Estimated by a model fitted to DFT

ML-predicted HSE06 run on diamond cubic Si (Fd-3m), interstitial Cr paired with a F atom at an interstitial site (remark: shallow levels aren't counted) finished: +2/0 thermodynamic level (from VBM) = 0.24 eV
ML-estimated HSE06 run on hafnon, HfSiO4, nearest-neighbour configuration of one Sn atom in place of a host Hf atom and Mg substituting for Si (remark: shallow levels aren't counted) finished: energy of the -1/-2 transition above the valence band top = 1.6 eV
ML-predicted HSE06 run on C (Fd-3m), Sn_C-Zn_C complex (remark: shallow levels aren't counted) finished: transition level for 0/-1 relative to the VBM = 4.51 eV
ML-predicted HSE06 run on hexagonal GaN, Ta_Ga-Co_i complex (remark: shallow levels aren't counted) finished: transition level for +3/+2 relative to the VBM = 1.81 eV